Machine-learning estimates, not calculations

Task: estimate the estimated DFT-HSE06 result for Cl migration by the vacancy mechanism in Sc2O3 (Ia-3) (bixbyite, on O's site, paired with a vacancy of O, charge +3).
Answer: migration barrier 1.77 eV

Q: What does surrogate DFT-HSE06 give for a defect pair of a substitutional Zn dopant and a substitutional In dopant in Si (remark: shallow levels aren't counted)?
A: The transition level above valence band (0/-1) is 0.51 eV.

Q: What does ML-estimated DFT-HSE06 give for a defect pair of Sr incorporated on the Zn sublattice and Fe incorporated on the Zn sublattice in ZnO?
A: The binding energy (positive if they attract) (Fe_Zn(0) + Sr_Zn(0) → Fe_Zn–Sr_Zn(0)) is 0.09 eV.

Q: What does ML-DFT-HSE06 give for Ga on B's site next to Y on B's site in h-BN (P63/mmc)?
A: The binding energy (positive if they attract) (Ga_B(0) + Y_B(0) → Ga_B–Y_B(0)) is 0.12 eV.

Q: What does ML-predicted DFT-HSE06 give for a defect pair of a native Ga interstitial and Ge incorporated on the Ga sublattice in monoclinic Ga2O3?
A: The binding energy (positive if they attract) (Ge_Ga(+1) + Ga_i(+3) → Ge_Ga–Ga_i(+4)) is -1.07 eV.

Q: What does estimated DFT-HSE06 give for a defect pair of N incorporated on the Te sublattice and As incorporated on the Te sublattice in CdTe (remark: shallow levels aren't counted)?
A: The transition level above valence band (0/-2) is 0.56 eV.

Q: What does surrogate DFT-HSE06 give for a defect pair of S incorporated on the N sublattice and Mn incorporated on the Ga sublattice in GaN (remark: shallow levels aren't counted)?
A: The transition level above valence band (+1/0) is 1.22 eV.

Q: What does surrogate DFT-HSE06 give for a defect pair of Sr incorporated on the In sublattice and Mg incorporated on the In sublattice in cubic In2O3?
A: The binding energy (positive if they attract) (Mg_In(0) + Sr_In(-1) → Mg_In–Sr_In(-1)) is 0.4 eV.

Q: What does ML-DFT-HSE06 give for N-vacancy-assisted migration of N-site Te in AlN (q = +2)?
A: The migration barrier is 4.83 eV.

Q: What does surrogate DFT-HSE06 give for Cr hopping between interstitial positions in tetragonal SnO (P4/nmm) (q = +1)?
A: The migration barrier is 0.62 eV.

Task: estimate the ML-DFT-HSE06 result for N on C's site next to O on C's site in C (Fd-3m).
Answer: binding energy (positive if they attract) (N_C(+1) + O_C(0) → N_C–O_C(+1)) 2.51 eV

Task: estimate the estimated DFT-HSE06 result for a defect pair of Cu incorporated on the Hf sublattice and As incorporated on the O sublattice in monoclinic HfO2.
Answer: binding energy (positive if they attract) (Fermi level at mid-gap) 2.08 eV

Q: What does ML-predicted DFT-HSE06 give for a defect pair of a K interstitial defect and the O vacancy in low quartz (SiO2)?
A: The binding energy (positive if they attract) (v_O(0) + K_i(-1) → v_O–K_i(-1)) is 0.87 eV.

Task: estimate the surrogate DFT-HSE06 result for Cl on O's site next to S on O's site in rutile TiO2 (P42/mnm).
Answer: binding energy (positive if they attract) (Cl_O(+1) + S_O(+4) → Cl_O–S_O(+5)) 0.15 eV

Q: What does ML-DFT-HSE06 give for a defect pair of Ti incorporated on the Al sublattice and Cd incorporated on the Al sublattice in corundum (Al2O3) (remark: shallow levels aren't counted)?
A: The transition level above valence band (+1/0) is 0.57 eV.

Task: estimate the ML-estimated DFT-HSE06 result for C on Y's site next to a vacancy of Y in cubic Y2O3 (Ia-3).
Answer: binding energy (positive if they attract) (Fermi level at the conduction band's bottom) -1.94 eV

Q: What does ML-DFT-HSE06 give for Na on Ce's site next to Na on Ce's site in ceria (CeO2) (Fm-3m)?
A: The binding energy (positive if they attract) (between neutral defects) is 1.17 eV.

Q: What does ML-predicted DFT-HSE06 give for a defect pair of Hf incorporated on the W sublattice and Hf incorporated on the W sublattice in 2H-WS2 (P63/mmc) (remark: shallow levels aren't counted)?
A: The transition level above valence band (-1/-2) is 0.52 eV.

Task: estimate the ML-estimated DFT-HSE06 result for Nb on Si's site next to S on O's site in Si2N2O (Cmc21) (remark: shallow levels aren't counted).
Answer: transition level above valence band (0/-1) 4.21 eV

Task: estimate the ML-predicted DFT-r2SCAN result for Y hopping between interstitial positions in 4H-SiC (P63mc) (q = +1).
Answer: migration barrier 2.3 eV

Task: estimate the ML-predicted DFT-HSE06 result for Ta on W's site next to interstitial W in 2H-WSe2 (P63/mmc).
Answer: binding energy (positive if they attract) (between neutral defects) 1.82 eV

Task: estimate the ML-estimated DFT-HSE06 result for a defect pair of a N interstitial defect and C incorporated on the Si sublattice in zincblende Si0.5Ge0.5 (modeled as an ordered alloy) (remark: shallow levels aren't counted).
Answer: transition level above valence band (0/-1) 0.62 eV

Task: estimate the ML-estimated DFT-r2SCAN result for Nb migration by the vacancy mechanism in AlAs (F-43m) (zinc-blende, on Al's site, paired with a vacancy of Al, charge -4).
Answer: migration barrier 2.25 eV

Task: estimate the ML-predicted DFT-HSE06 result for a defect pair of a Mn interstitial defect and the Ga vacancy in GaAs.
Answer: binding energy (positive if they attract) (v_Ga(-1) + Mn_i(+1) → v_Ga–Mn_i(0)) 2.23 eV